# Neural-network predictions for real and hypothetical materials (not calculations)

With an ML model of the study of a defect (r2SCAN+rVV10, against HSE06's band edges), we obtain for an interstitial fluorine atom in PbS (space group Fm-3m, no. 225) (remark: further charges may be stable) a defect formation enthalpy at mid-gap EF under the growth conditions most favourable to the defect of 0.76 eV.